Values estimated by a neural network for possibly hypothetical materials (not first-principles results):

Ni(111) bonded to CrB-structured TaB(101) was studied in ML-r²SCAN+rVV10 (remark: this method failed a lab check), where its reversible work per unit area to separate the interface into two free surfaces equals 4.6 J/m^2. The (101) face of yttrium rhodium germanide YRh3Ge2 [No. 74] was studied in ML-DFT-r2SCAN, where its work function φ equals 4.5 eV. Within ML-r²SCAN+rVV10 with HSE06 band edges, I41md TaP(103) on R-3c Ga2O3(01-12), fit 2 (remark: this method failed a lab check) is found to have an electron injection barrier of 0.9 eV. orthorhombic Bi2TeO6(010) on cubic CdSe(110) was studied in ML-r²SCAN+rVV10 with HSE06 band edges, where its VBO (film − the substrate) equals -1.5 eV. Within ML-r²SCAN and r²SCAN+rVV10, BiFr4ICl16 [No. 166] is found to have a static εr of 7. Within ML-HSE06+SOC, Al0.3125Ga0.6875N/In0.125Al0.375Ga0.5N on Al0.9375Ga0.0625N(0001) (remark: this method failed a lab check) is found to have a VBO (first layer − the second layer) of -0.2 eV. Within ML-r²SCAN+rVV10, NaB7PO2N7F2 [P-1] is found to have a me* of 0.8 m₀. Within ML-DFT-r2SCAN, Al8SiB2Ir2 [Ama2] is found to have a shear modulus G of 93 GPa. Within ML-r²SCAN+U, MgSi4Ni2MoO14 [No. 2] is found to have a predicted band gap of 2.5 eV. In0.5Al0.375Ga0.125As/In0.875Ga0.125As0.875P0.125 on InP(001) was studied in ML-HSE06+SOC (remark: this method failed a lab check), where its CBO (second layer − the first layer) equals -0.5 eV. the strontium technetium oxide SrTc2O8 [No. 12] was studied in ML-DFT-r2SCAN, where its effective hole mass equals 5 m₀. intermetallic Np3Ti4Nb2Bi10 [No. 59] was studied in ML-DFT-r2SCAN, where its predicted band gap equals 0.0 eV. the barium calcium hafnium oxide BaCaHf7O16 [No. 146] was studied in ML-DFT-HSE06, where its predicted band gap equals 6.0 eV. Pb3TiO5 [Pnma] was studied in ML-DFT-r2SCAN, where its shear modulus G equals 18 GPa. R-3 ZnPtF6(01-12) on P63/mmc YAgO2(11-22) was studied in ML-r²SCAN+rVV10 (remark: this method failed a lab check), where its work per unit area to separate the interface into two free surfaces equals 1.1 J/m^2. Within ML-DFT-r2SCAN, the tantalum niobium sulfide Ta2NbS6 [No. 63] is found to have an ωp of 2.1 eV. Within ML-HSE06+SOC, InAs/In0.6875Al0.3125As0.6875P0.3125 grown on GaAs(001) (remark: this method failed a lab check) is found to have a VBO (first layer − the second layer) of 0.4 eV. Within ML-r²SCAN+U, BaAsO3 [No. 57] is found to have a me* of 1.7 m₀. glassy Se-Ge-As-K-Si (21 at.% Ge, 19 at.% As, 7 at.% K and 6 at.% Si, balance Se) was studied in ML-r²SCAN+D3 (remark: a learned potential made the glass), where its E_form equals -0.2 eV per atom. Within ML-HSE06+SOC, InAlAs (62.5% In)/InGaAs (68.75% In) grown on InAs(001) (remark: this method failed a lab check) is found to have a VBO (first layer − the second layer) of -0.2 eV. Within ML-DFT-r2SCAN, Ag5Cu2Al3Y2La3(110) surface [No. 107] is found to have a surface energy γ of 1.1 J/m^2. Zn_{i} migration in intermetallic Al4Zn5 [No. 139] (path: the easiest) was studied in ML-r²SCAN on a learned potential's paths, where its diffusion energy barrier equals 0.1 eV. Within ML-DFT-r2SCAN, CaTi6Cu2O14 [Pnnm] is found to have an effective hole mass of 11 m₀. Within ML-r²SCAN+rVV10, the lanthanum mercury selenide La5HgSe4 [No. 139] is found to have a formation enthalpy of -1.9 eV per atom. Within ML-DFT-r2SCAN, an amorphous SiO2–HfO2 dielectric stack incorporating a layer of Nb–V–O with cation fractions of 75% Nb and 25% V (remark: a learned potential made the glass; this method failed a lab check; the HfO2 is largely crystalline) is found to have a threshold voltage shift of -0.28 V. monolayer PtSe2 on Ni(110) was studied in ML-r²SCAN+rVV10, where its unrelaxed interfacial cleavage energy equals 1.9 J/m^2. Within ML-r²SCAN+rVV10, the europium silver lead telluride EuAgPbTe3 [No. 44] is found to have a formation enthalpy of -0.8 eV per atom. Within ML-r²SCAN+rVV10 with HSE06 band edges, orthorhombic YAlO3(100) on tetragonal InGaP2(100) [zincblende (110)] is found to have a VBO (film − the substrate) of -3.3 eV. AlSb/In0.1875Ga0.8125As0.125P0.875 grown on InAs(001) was studied in ML-HSE06+SOC (remark: this method failed a lab check), where its VBO (first layer − the second layer) equals 0.1 eV. glassy Te-Ga-Sn (46 at.% Ga and 7 at.% Sn, balance Te) was studied in ML-r²SCAN+rVV10 (remark: a learned potential made the glass), where its ρ equals 5.5 g/cc. Within ML-r²SCAN+rVV10, a neutral O monovacancy (V_{O}) in Ruddlesden-Popper IrSr2O4 (oxygen-rich environment) is found to have a defect formation energy of 3.4 eV. Lu4C3O12(112) surface [No. 2] (from the bulk band edges) was studied in ML-DFT-r2SCAN, where its ionization potential (IP) equals 7.0 eV.